Ti<sub>3</sub>Tc<sub>23</sub>Si<sub>3</sub> [R3m] by ML-DFT (r2SCAN) => G 92 GPa